# Estimates from a network trained on simulations for materials that may not exist (not simulated directly)

[ML-hybrid DFT (HSE06)] C14H18Br2N2O2 (space group P-1): predicted smallest direct gap = 3.84 eV
[ML-DFT (r2SCAN)] CaCu2(I2O7)2 (space group P-1): predicted smallest direct gap = 1.16 eV
[ML-r2SCAN+U] Cs9Na3Zn4Cu8F36 (space group C2): predicted smallest direct gap = 2.55 eV
[ML-hybrid DFT (HSE06)] AlCrWO6 (space group Imm2): predicted smallest direct gap = 2.96 eV
[ML-r2SCAN+rVV10] nickel diiodate (space group Pbca): predicted smallest direct gap = 2.72 eV
[ML-hybrid DFT (HSE06)] Cs2Na4Be3H12 (space group P-1): predicted smallest direct gap = 5.22 eV
[ML-r2SCAN+rVV10] oxygen (space group P41): predicted smallest direct gap = 3.16 eV
[ML-r2SCAN+U] Ag2TeCl4 (space group C2/c): predicted smallest direct gap = 2.19 eV
[ML-r2SCAN+rVV10] Ba2EuCl7 (space group P21/c): predicted smallest direct gap = 0.28 eV
[ML-hybrid DFT (HSE06)] NaZr2N3 (space group I4/mmm): predicted smallest direct gap = 2.01 eV
[ML-r2SCAN+U] Cs2Rb4Ni3O6 (space group Immm): predicted smallest direct gap = 2.07 eV
[ML-hybrid DFT (HSE06)] caesium tungstate (space group I4/mmm): predicted smallest direct gap = 4.13 eV
[ML-r2SCAN+U] manganese(II) antimonate (space group C2/c): predicted smallest direct gap = 0.92 eV
[ML-hybrid DFT (HSE06)] gallium(III) phosphate (space group I-4m2): predicted smallest direct gap = 6.65 eV
[ML-DFT (r2SCAN)] Tl2Si3O7 (space group P-421m): predicted smallest direct gap = 3.61 eV
[ML-hybrid DFT (HSE06)] Na3V3Hg3Te2O16 (space group P21/m): predicted smallest direct gap = 3.57 eV
[ML-DFT (r2SCAN)] K5YV2O8Te (space group Cc): predicted smallest direct gap = 2.49 eV
[ML-hybrid DFT (HSE06)] NdAgTe2 (space group P21/c) (remark: 4f levels left out): predicted smallest direct gap = 1.25 eV
[ML-hybrid DFT (HSE06)] Pb2Si2O7 (space group C2): predicted smallest direct gap = 2.98 eV
[ML-DFT (r2SCAN)] K2PF8 (space group Pnma): predicted smallest direct gap = 2.10 eV
[ML-hybrid DFT (HSE06)] Na2Li3Sb5Te4Se6 (space group P1): predicted smallest direct gap = 1.19 eV
[ML-hybrid DFT (HSE06)] SeSF8 (space group P212121): predicted smallest direct gap = 6.21 eV
[ML-DFT (r2SCAN)] Rb4Ag2NbPS8 (space group P1): predicted smallest direct gap = 2.29 eV
[ML-DFT (r2SCAN)] BaSnBi2S6 (space group P21/m): predicted smallest direct gap = 1.14 eV